* melt-quenched amorphous Al0.07Ge0.09Te0.33Se0.51: ML-r2SCAN+rVV10 (remark: a learned potential made the glass) elastic modulus (E) 17.8 GPa